Q: What does ML-HSE06 hybrid DFT give for Mn3H2F8 (C2/m)?
A: The optical dielectric constant is 2.1.

Q: What does ML-r2SCAN meta-GGA give for Al6Ba4O13 (R32)?
A: The optical dielectric constant is 2.9.

Task: estimate the ML-HSE06 hybrid DFT result for Sr2Bi3Sb3O14 (R-3m).
Answer: optical dielectric constant 4.5

Task: estimate the ML-PBE0 result for Cs2Rb3KTa2O8 (P1).
Answer: optical dielectric constant 2.5

Task: estimate the ML-r2SCAN meta-GGA result for AgAlGeSe4 (I-4).
Answer: high-frequency dielectric constant ε∞ (r2SCAN) 6.8

Q: What does ML-r2SCAN meta-GGA give for CdKAs (P4/nmm)?
A: The high-frequency dielectric constant ε∞ (r2SCAN) is 9.

Task: estimate the ML-r²SCAN and r²SCAN+rVV10 result for SnCdNa2Se2S2 (Fmm2).
Answer: optical dielectric constant 5.1

Task: estimate the ML-HSE06 hybrid DFT result for GaZn2PO6 (R3).
Answer: optical dielectric constant 3.6

Q: What does ML-r2SCAN meta-GGA give for ScRa2S3F (I4mm)?
A: The optical dielectric constant is 4.8.

Q: What does ML-HSE06 hybrid DFT give for TbGeO3Cl (C2/m)?
A: The optical dielectric constant is 3.3.

Q: What does ML-r2SCAN meta-GGA give for Lu4Zn3Ge3B2O18 (C2/m)?
A: The optical dielectric constant is 3.6.

Task: estimate the ML-HSE06 hybrid DFT result for SrMgF4 (Cmc21).
Answer: optical dielectric constant 2.1

Q: What does ML-r²SCANh give for LiLaO4 (P21/c)?
A: The optical dielectric constant is 3.3.

Task: estimate the ML-HSE06 hybrid DFT result for CaBaGeS4 (P21/m).
Answer: optical dielectric constant 4.6

Task: estimate the ML-HSE06, on the structure from r²SCAN result for BiCd2O6V (Cmc21).
Answer: optical dielectric constant ε∞ calculated with HSE06 4.2

Task: estimate the ML-r2SCAN meta-GGA result for BaSr3Sb4Te8F4 (P1).
Answer: high-frequency dielectric constant ε∞ (r2SCAN) 13

Task: estimate the ML-r2SCAN meta-GGA result for Sc2Sr3As4O14 (Pm).
Answer: optical dielectric constant 3.3

Task: estimate the ML-r²SCAN and HSE06 result for mercury(II) fluoride (P42/mnm).
Answer: optical dielectric constant 2.7

Q: What does ML-r2SCAN meta-GGA give for Lu2Mg3O5Te (P4/mmm)?
A: The high-frequency dielectric constant ε∞ (r2SCAN) is 4.8.

Q: What does ML-HSE06 hybrid DFT give for Ta2Y2O7Br2 (C2/m)?
A: The optical dielectric constant is 4.3.

Q: What does ML-r²SCAN and r²SCAN+rVV10 give for InZn2CuSe4 (I-4)?
A: The optical dielectric constant is 8.

Task: estimate the ML-HSE06 hybrid DFT result for Sn4Mg4Rb3K2Cs3 (P-6m2).
Answer: optical dielectric constant 9

Task: estimate the ML-r2SCAN meta-GGA result for NbCuTl2Se4 (C2/c).
Answer: high-frequency dielectric constant ε∞ (r2SCAN) 8.0

Q: What does ML-HSE06 hybrid DFT give for Gd4Ca3O9 (R3)?
A: The optical dielectric constant is 3.6.

Task: estimate the ML-HSE06 hybrid DFT result for Y2Sr3O6 (I4/mmm).
Answer: optical dielectric constant 3.4

Task: estimate the ML-r2SCAN meta-GGA result for AgAsF6 (I222).
Answer: high-frequency dielectric constant ε∞ (r2SCAN) 2.2

Q: What does ML-DFT (PBEsol) give for ThGa4BaN6 (Cm)?
A: The optical dielectric constant is 6.9.

Task: estimate the ML-r2SCAN meta-GGA result for Ag7CuGa8Se8Te8 (P1).
Answer: high-frequency dielectric constant ε∞ (r2SCAN) 9

Task: estimate the ML-HSE06 hybrid DFT result for Np4Al4O11 (Pm).
Answer: optical dielectric constant 5.5

Task: estimate the ML-r²SCANh result for BaY2Se4O12 (P-1).
Answer: optical dielectric constant 3.1

Task: estimate the ML-r²SCAN and r²SCAN+rVV10 result for LuHoNaKS4 (P-31m).
Answer: optical dielectric constant 4.7

Q: What does ML-HSE06 hybrid DFT give for rubidium tetrathiophosphate (P-421c)?
A: The optical dielectric constant is 3.3.